amorphous Si0.48Sr0.4Mg0.12O1.48 / ML-r2SCAN+rVV10 (remark: a learned potential made the glass) / density 3.5 g/cm³
amorphous Fe0.59Mg0.19B0.15C0.07 / ML-r²SCAN (remark: a learned potential made the glass; the modulus is about 15% above a fully relaxed glass's) / Young's modulus 125 GPa